{"formula": "orthorhombic Nd3Ti6Cu11Rh4", "sg": "Cmmm", "xc": "ML-r2SCAN meta-GGA", "enthalpy of formation [eV atom⁻¹]": -0.35}
{"formula": "Ca5Ge2Bi", "sg": "I4mm", "xc": "ML-r²SCAN+rVV10", "enthalpy of formation [eV atom⁻¹]": -0.83}
{"formula": "monoclinic La6Sb5Te", "sg": "C2/m", "xc": "ML-r²SCAN+rVV10", "enthalpy of formation [eV atom⁻¹]": -1.61}
{"formula": "monoclinic CsKBeBr4", "sg": "P2_1/m", "xc": "ML-r²SCAN+rVV10", "enthalpy of formation [eV atom⁻¹]": -1.74}